Rough figures, taken from calculations and perturbed at random

Calculations on a vacant Se site paired with interstitial H in sphalerite ZnSe with approximate HSE06 yield a pair binding energy at total charge -1 of 1.28 eV. Calculations on a nitrogen atom occupying a phosphorus site paired with a Si_Ga substitution in zinc-blende GaP with approximate HSE06 yield a binding energy (positive if they attract) (N_P(0) + Si_Ga(+1) + 2 e⁻ → N_P–Si_Ga(-1)) of 0.95 eV.